Machine-learning estimates for possibly hypothetical materials (not first-principles results).

With ML-r²SCAN+rVV10 with HSE06 band edges, we obtain for tetragonal Cu2CdSnS4(001) with an oP10-CrB4(001) overlayer (remark: this method failed a lab check) an n-SBH of 0.2 eV.

With ML-r²SCAN+rVV10 with HSE06 band edges, we obtain for tetragonal SrTiN2(001) with a hexagonal ZrNi3(10-11) overlayer (remark: this method failed a lab check) an n-SBH of 0.1 eV.